{"compound": "Al5Au3Li", "space_group": "No. 44", "method": "ML-DFT (r2SCAN)", "σ_abs/V for a small spherical nanoparticle in water at λ = 700–1350 nm [μm²/μm³]": 3.64}
{"compound": "AlZn8", "space_group": "No. 139", "method": "ML-DFT (r2SCAN)", "σ_abs/V for a small spherical nanoparticle in water at λ = 700–1350 nm [μm²/μm³]": 0.480}
{"compound": "Al4Pt2CrLa", "space_group": "No. 166", "method": "ML-DFT (r2SCAN)", "σ_abs/V for a small spherical nanoparticle in water at λ = 700–1350 nm [μm²/μm³]": 5.68}
{"compound": "RhCuAs4", "space_group": "No. 164", "method": "ML-DFT (r2SCAN)", "σ_abs/V for a small spherical nanoparticle in water at λ = 700–1350 nm [μm²/μm³]": 3.93}
{"compound": "AlCrSc4", "space_group": "No. 123", "method": "ML-DFT (r2SCAN)", "σ_abs/V for a small spherical nanoparticle in water at λ = 700–1350 nm [μm²/μm³]": 6.23}
{"compound": "Pd8AgZn2", "space_group": "C2/m", "method": "ML-DFT (r2SCAN)", "σ_abs/V for a small spherical nanoparticle in water at λ = 700–1350 nm [μm²/μm³]": 4.13}
{"compound": "Sn5U9As2N5", "space_group": "No. 221", "method": "ML-r²SCAN+rVV10", "σ_abs/V for a small spherical nanoparticle in water at λ = 700–1350 nm [μm²/μm³]": 5.29}
{"compound": "La2PdCu5", "space_group": "Cmcm", "method": "ML-DFT (r2SCAN)", "σ_abs/V for a small spherical nanoparticle in water at λ = 700–1350 nm [μm²/μm³]": 4.84}